Properties predicted by machine learning for possibly hypothetical materials (not simulated directly):

According to ML-r2SCAN meta-GGA, Tm3Zn2TeRuPb5 [P4mm] has an absorptive part of the interband relative permittivity at 0.5 eV of 61.
At the ML-r²SCAN+rVV10 level, K$_4$F$_2$S [I4$_1$/amd, No. 141] shows a m$_h$* (ab plane) of 4 mₑ.
According to ML-r2SCAN meta-GGA, ScPt$_2$Ba [R-3m, No. 166] has a spin-orbit-corrected formation energy per atom of -1.0 eV per atom.
According to ML-r2SCAN meta-GGA, Co$_6$TaSc$_5$ [Immm, No. 71] has an absorptive part of the interband relative permittivity at 0.5 eV of 25.
According to ML-r2SCAN meta-GGA, BaAg$_2$Si$_2$In$_2$ [R-3m, No. 166] has an average sound velocity of 2.2 km/s.
According to ML-r²SCAN with spin–orbit coupling, C14H22O8Tl2Ru2 [P-1] has a valence-band spin-splitting strength α$_v$ of 0.000 eV Å.
At the ML-r²SCAN shifted to the HSE06 gap level, Sb$_2$O$_9$Te$_2$ [P4$_1$2$_1$2, No. 92] shows a birefringence Δn at long wavelengths of 0.05.
According to ML-r²SCAN+rVV10, Sc$_4$Pt$_2$Mn [R-3m, No. 166] has an energy advantage of parallel spin alignment over the best alternative arrangement of -12 meV per magnetic atom.
According to ML-r²SCAN+rVV10, Mn12H14Cl2NiO4 [C2/c] has a predicted band gap volume deformation potential of 1.2 eV.
According to ML-r2SCAN meta-GGA, CoLa$_3$Ge$_7$ [Amm2, No. 38] has a lowest plasmon energy of 14 eV.
According to ML-r²SCAN+rVV10, ZnCdS$_2$ [Pna2$_1$, No. 33] has a pressure derivative of the band gap of 45 meV/GPa.
At the ML-r²SCAN+U level, NiCuAg$_2$O$_4$ [P2/m, No. 10] shows a highest spin moment in any atom-centred sphere of 1.2 μ_B.
At the ML-r²SCAN+rVV10 level, amorphous Y68Al32 oxide (remark: a learned potential made the glass) shows an average cation coordination number of 5.7.
According to ML-r²SCAN+rVV10 with HSE06 band edges, the Dy$_2$O$_3$(110)/As$_2$Te$_3$(001) interface (remark: 4f levels left out) has a conduction band offset ΔE$_c$ (positive if lower in As$_2$Te$_3$) of 2.5 eV.
According to ML-r2SCAN meta-GGA, Ba3Co7Ni4Pt3 [P-31m] has a DOS(E$_F$) (with SOC) of 0.7 per eV per atom.
According to ML-r2SCAN meta-GGA, a neutral oxygen vacancy (V$_{O}$) in strontium titanium oxide (SrTiO$_3$) [C2/c, No. 15] has a change in net magnetic moment per vacancy of 0.00 μ_B.